Estimated by a model fitted to DFT

- ZnO (P63mc), N migration by the interstitial mechanism, wurtzite, charge +3: ML-estimated r2SCAN meta-GGA migration barrier 1.55 eV
- 3C-carborundum, interstitial Cl (Clᵢ) diffusion, 3+ charge state: ML-estimated r2SCAN meta-GGA migration barrier 2.65 eV
- HfO2 (P21/c), Te migration by the vacancy mechanism, monoclinic, on O's site, paired with a vacancy of O, charge +2: estimated HSE06 hybrid DFT migration barrier 3.02 eV
- monoclinic zirconium(IV) oxide, interstitial Sn (Snᵢ) diffusion, 2+ charge state: ML-r2SCAN meta-GGA migration barrier 2.42 eV
- bixbyite diindium trioxide, interstitial Hf (Hfᵢ) diffusion, 2+ charge state: ML-estimated r2SCAN meta-GGA migration barrier 1.9 eV
- ordered zincblende In₀.₅Ga₀.₅As, interstitial Be (Beᵢ) diffusion, neutral charge state: ML-HSE06 hybrid DFT migration barrier 0.89 eV
- AlAs (aluminium arsenide), vacancy-assisted diffusion of substitutional Br on As sites, 1- charge state: surrogate r2SCAN meta-GGA migration barrier 2.86 eV